# Output of a DFT surrogate for possibly hypothetical materials (not first-principles results)

At the ML-r2SCAN+rVV10 level, a-SnGeSbS (atomic ratio Sn:Ge:Sb:S = 34:39:9:18) (remark: a learned potential made the glass) shows a formation energy of 0.02 eV/atom.

At the ML-HSE06 level, InS$_{6}$Tb$_{3}$ [Pnnm] (remark: 4f levels left out) shows an estimated band gap of 1.71 eV.

At the ML-r2SCAN level, La3Mg6AlP8 [C2/c] shows an energy of formation of -1.09 eV/atom.

According to ML-r2SCAN, a-Hf–W–Zr–Ta–O (11.6 at.% Hf, 8.7 at.% W, 6 at.% Zr, 3.6 at.% Ta and 70.1 at.% O) (remark: a learned potential made the glass) has a static dielectric constant of 15.6.

According to ML-HSE06 + SOC, an In$_{0.0625}$Al$_{0.8125}$Ga$_{0.125}$As$_{0.9375}$Sb$_{0.0625}$/In$_{0.6875}$Al$_{0.0625}$Ga$_{0.25}$As heterostructure, (001) orientation, at the in-plane lattice constant of In$_{0.3125}$Al$_{0.6875}$As (remark: this method failed a lab check) has an electron barrier from the first layer into the second of -0.77 eV.

At the ML-GW (G0W0@r2SCAN) level, BiF(CH4N2)(CH4PF3N2)(CH5PF3N2)2(FH)2 [P1] shows an estimated band gap of 7.18 eV.

According to ML-r2SCAN+rVV10, As$_{2}$F$_{6}$O$_{2}$ [P$\bar{3}$1m] has an energy of formation of -1.97 eV/atom.

At the ML-r2SCAN level, Co$_{10}$Er$_{3}$Si$_{8}$Y [Fmmm] shows a plasma frequency of 2.60 eV.

According to ML-r2SCAN+U, Sr2In2O5 [Ama2] has a bulk modulus of 109 GPa.

According to ML-r2SCAN with HSE06 band edges, the point defect I$_\text{O}$ in O$_{6}$SiZr$_{2}$ [C2/c] (in the growth that favours it most) (remark: further charges may be stable) has a formation energy with Fermi level in mid gap of 2.40 eV.

According to ML-r2SCAN+U, Ac$_{2}$Cr$_{5}$La$_{2}$LuO$_{20}$ [P1] has an estimated band gap of 0.48 eV.

According to ML-PBE0, LaO$_{6}$PTi [P312] (remark: without LO-TO splitting) has a top optical phonon of 834 cm-1.